Surrogate-model predictions

[ML-r2SCAN+U] F12 K2 Mg1 Mn3 Rb2 (space group Fm-3m, No. 225): maximum local spin magnetic moment μ_spin within a sphere = 4.28 μB
[ML-r2SCAN] C1 Ca1 Mn2 Ru1 (space group P4/mmm, No. 123): density of states at the Fermi energy = 0.407 per eV per atom
[ML-r2SCAN] Y4AgC2 (space group Cmcm): DOS at EF = 0.481 per eV per atom
[ML-r2SCAN] Lu1 Pd2 Sn1 (space group Fm-3m, No. 225): density of states at the Fermi energy = 0.409 per eV per atom